| crystal | symmetry | case | functional | remark | result |
|---|---|---|---|---|---|
| rhombohedral YBi₂AlO₆ | R3, no. 146 | - | ML-HSE06 | - | electronic permittivity 4.9 |
| Al(111)–1L-GaS interface | - | - | ML-r²SCAN+rVV10 with HSE06 band edges | this method failed a lab check | electron barrier 0.6 eV |
| monoclinic Na₃Cd₂SbO₆ | C2/c, no. 15 | - | ML-HSE06 | - | predicted band gap 3.0 eV |
| amorphous Ge20Se60S20 | - | - | ML-r²SCAN+rVV10 | a learned potential made the glass | formation energy -0.1 eV/atom |
| cubic Cu₃NbTe₄ | P4̄3m, no. 215 | H interstitial defect, in the growth that favours it most | ML-r²SCAN+rVV10 with HSE06 band edges | further charges may be stable | formation energy with Fermi level in mid gap 1.9 eV |
| In0.8125Ga0.1875As/GaAs on GaSb(110) | - | - | ML-HSE06 with spin–orbit coupling | this method failed a lab check | electron barrier from the first layer into the second 0.0 eV |
| Y3Mg2Cu3Ag4 | P2/c | - | ML-r2SCAN | - | plasma frequency 4.0 eV |
| glassy Ga₀.₉₆W₀.₀₄Ox | - | - | ML-r2SCAN | a learned potential made the glass | static dielectric constant 11 |
| cubic ScCuZn₂ | F4̄3m, no. 216 | - | ML-r2SCAN | - | formation energy -0.3 eV/atom |
| LiPd(0001) [P6̄m2]/Li₂O(111) [Fm3̄m] | - | - | ML-r²SCAN+rVV10 with HSE06 band edges | this method failed a lab check | electron barrier 4.4 eV |
| triclinic AgLi₄NbO₅ | P1̄, no. 2 | - | ML-r2SCAN | without LO-TO splitting | highest zone-center phonon frequency 780 cm-1 |
| tetragonal Ga₂NP | P4̄m2, no. 115 | (112) facet | ML-r2SCAN | - | adsorption energy of H by r2SCAN -0.5 eV |
| tetragonal CaHg₂CdF₈ | I4̄m2, no. 119 | (114) facet | ML-r2SCAN | - | ionization energy 8.1 eV |
| Ca2TiZrP4 | P2/m | - | ML-r2SCAN | - | plasma frequency 2.1 eV |
| monoclinic Mn₂NbAlReO₁₀ | Pm, no. 6 | (010) facet, from the bulk band edges | ML-r2SCAN | - | ionization energy 6.0 eV |
| tetragonal Tl₄GaI₅ | I4, no. 79 | - | ML-r²SCAN+rVV10 | - | bulk modulus 17 GPa |
| orthorhombic ordered ScSi₀.₅Ge₀.₅AuS₄ | Pnnm, no. 58 | - | ML-r2SCAN | - | electronic permittivity by r2SCAN 6.6 |
| monoclinic ferrous oxide | C2/c, no. 15 | (100) facet | ML-r2SCAN | - | surface energy 0.6 J/m2 |
| glassy Se₀.₆₂As₀.₁₉Ge₀.₁₃Ga₀.₀₆ | - | - | ML-r²SCAN+D3 | a learned potential made the glass | predicted gap without tail states 1.7 eV |
| La₂O₂Se(103) [I4/mmm] covered by BaTiO₃(112̄0) [R3m] | - | - | ML-r²SCAN+rVV10 with HSE06 band edges | - | valence offset (film less substrate) -2.2 eV |
| a-HfO₂/crystalline CrTiN₂ interface | - | - | ML-r2SCAN | a learned potential made the glass | unrelaxed work of separation 1.9 J/m² |
| orthorhombic Th₂GaNi₂S₅ | I2₁2₁2₁, no. 24 | (211) facet | ML-r²SCAN+rVV10 | - | ionization energy 4.6 eV |
| Fe(110)/Y₂O₃(110) interface | - | - | ML-r²SCAN+rVV10 with HSE06 band edges | - | electron barrier 2.0 eV |
| monoclinic Y₃Pa₃N₈ | Pm, no. 6 | (101) facet | ML-r2SCAN | - | ionization energy 4.1 eV |
| rhombohedral ordered Ba₁.₅Sr₀.₅ZnWO₆ | R3m, no. 160 | S on the O site, in the growth that favours it most | ML-r²SCAN with HSE06 band edges | further charges may be stable | formation energy with Fermi level in mid gap 2.0 eV |
| cubic ordered BeZn₀.₇₅Hg₀.₂₅Se₂ | P2₁3, no. 198 | - | ML-r²SCAN+rVV10 | without LO-TO splitting | highest zone-center phonon frequency 534 cm-1 |
| monoclinic C₁₂H₁₄BiBr₅N₂ | P2₁/c, no. 14 | - | ML-HSE06 | - | predicted band gap 3.1 eV |
| tetragonal BaCu₂CoGa | P4/mmm, no. 123 | - | ML-r2SCAN | - | plasma frequency 2.1 eV |
| glassy Sn₀.₈₂In₀.₀₇Zn₀.₀₇W₀.₀₄Ox | - | - | ML-r²SCAN with HSE06's shift | a learned potential made the glass; this method failed a lab check | predicted Tauc gap 2.4 eV |
| orthorhombic distrontium silicate | Pnma, no. 62 | - | ML-PBE0 | - | electronic permittivity 2.7 |
| amorphous In84Ti10Ga6 oxide | - | - | ML-r²SCAN+rVV10 | a learned potential made the glass | density 6.6 g/cm³ |
| triclinic C₉H₉NO₂S | P1̄, no. 2 | - | ML-HSE06 | - | predicted band gap 4.0 eV |